Estimates from a network trained on simulations (not first-principles results):

Calculations on amorphous SiO2/HfO2 with a mixed-oxide dipole layer (75% Ge, 25% Ba) with ML-r2SCAN meta-GGA (remark: a learned potential made the glass; this method failed a lab check; the HfO2 is largely crystalline) yield a threshold shift of -0.517 V. Calculations on amorphous SiO2/HfO2 with an oxide layer of 75% V and 25% Ti with ML-r2SCAN meta-GGA (remark: a learned potential made the glass; this method failed a lab check; the HfO2 is largely crystalline) yield a threshold shift of -0.220 V. Calculations on amorphous SiO2/HfO2 with an oxide layer of Ti with ML-r2SCAN meta-GGA (remark: a learned potential made the glass; this method failed a lab check; the HfO2 is largely crystalline) yield a threshold shift of -0.090 V. Calculations on amorphous SiO2/HfO2 with a mixed-oxide dipole layer (75% Ba, 25% Zr) with ML-r2SCAN meta-GGA (remark: a learned potential made the glass; this method failed a lab check; the HfO2 is largely crystalline) yield a threshold shift of -1.134 V. With ML-r2SCAN meta-GGA, we obtain for amorphous SiO2/HfO2 with a mixed-oxide dipole layer (75% Th, 25% Pa) (remark: a learned potential made the glass; this method failed a lab check; the HfO2 is largely crystalline) a threshold shift of -0.305 V. Calculations on amorphous SiO2/HfO2 with a mixed-oxide dipole layer (75% Ba, 25% Ag) with ML-r2SCAN meta-GGA (remark: a learned potential made the glass; this method failed a lab check; the HfO2 is largely crystalline) yield a threshold shift of -1.344 V. With ML-r2SCAN meta-GGA, we obtain for amorphous SiO2/HfO2 with a mixed-oxide dipole layer (50% B, 50% Mo) (remark: a learned potential made the glass; this method failed a lab check; the HfO2 is largely crystalline) a threshold shift of -0.224 V. With ML-r2SCAN meta-GGA, we obtain for amorphous SiO2/HfO2 with a mixed-oxide dipole layer (50% Ce, 50% In) (remark: a learned potential made the glass; this method failed a lab check; the HfO2 is largely crystalline) a threshold shift of -0.341 V.